Surrogate-model predictions (not first-principles results):

We ran ML-r²SCAN on a learned potential's paths on interstitial germanium (Ge_{i}) diffusion in monoclinic chromium aluminum germanide (Cr2Al2Ge3) in C2/m, monoclinic (path: the easiest) and found that its migration barrier is 0.46 eV. We ran ML-r²SCAN on a learned potential's paths on interstitial rhodium (Rh_{i}) diffusion in tetragonal rhodium zinc arsenide (Rh7ZnAs2) in I4/mmm, tetragonal (path: the easiest) and found that its migration barrier is 0.67 eV. We ran ML-HSE06 on a learned potential's paths on O migration by the interstitial mechanism in MgZn3O4 in P-43m (path: the easiest) and found that its migration barrier is 1.13 eV. When V_{O} migration in cubic Ge2Cr2O7 in Fd-3m, cubic (ion charge: -2, path: the easiest) is calculated with ML-HSE06 on a learned potential's paths, the migration barrier is 0.94 eV. We ran ML-r²SCAN on a learned potential's paths on v_{Zr} migration in hexagonal zirconium vanadium phosphide (ZrVP) in P-62m, hexagonal (path: the easiest) and found that its migration barrier is 2.53 eV. When Zn migration by the vacancy mechanism in BeZnSe2 in R3m (charge: 2, path: the easiest) is calculated with ML-HSE06 on a learned potential's paths, the migration barrier is 1.06 eV. When interstitial tellurium (Te_{i}) diffusion in orthorhombic niobium telluride (Nb3Te2) in Aem2, orthorhombic (ion charge: -2, path: the easiest) is calculated with ML-r²SCAN+rVV10 on a learned potential's paths, the migration barrier is 0.81 eV. We ran ML-r²SCAN on a learned potential's paths on interstitial sulfur (S_{i}) diffusion in cubic Cd4Te3S in P-43m, cubic (path: the easiest) and found that its migration barrier is 0.57 eV. When F migration by the interstitial mechanism in ZnF2 in P42/mnm (charge: -1, path: the easiest) is calculated with ML-r²SCAN on a learned potential's paths, the migration barrier is 0.03 eV. When Ga migration by the vacancy mechanism in Ga7SbSe20 in Cm (charge: 2, path: the easiest) is calculated with ML-HSE06 on a learned potential's paths, the migration barrier is 1.00 eV. We ran ML-HSE06 on a learned potential's paths on V_{Al} migration in orthorhombic gallium aluminum oxide (GaAl3O6) in Pna2_1, orthorhombic (ion charge: 2, path: the easiest) and found that its migration barrier is 1.62 eV. When v_{Mo} migration in rhombohedral V14Mo14O76Te in R3, rhombohedral (ion charge: 2, path: the easiest) is calculated with ML-HSE06 on a learned potential's paths, the migration barrier is 2.58 eV. When v_{O} migration in triclinic NiV2(PO4)3 in P-1, triclinic (ion charge: -2, path: the easiest) is calculated with ML-r²SCAN on a learned potential's paths, the migration barrier is 0.80 eV. When V_{Ag} migration in tetragonal silver aluminum scandium sulfide (Ag2AlScS4) in I-42m, tetragonal (ion charge: 1, path: the easiest) is calculated with ML-r²SCAN on a learned potential's paths, the migration barrier is 0.41 eV. When V_{P} migration in KTP-type KCr(PO4)F (ion charge: 1, path: the easiest) is calculated with ML-r²SCAN+U on a learned potential's paths, the migration barrier is 2.47 eV. We ran ML-r²SCAN+rVV10 on a learned potential's paths on K migration by the vacancy mechanism in K2SbOReI5 in Pnma (charge: 1, path: the easiest) and found that its migration barrier is 0.57 eV.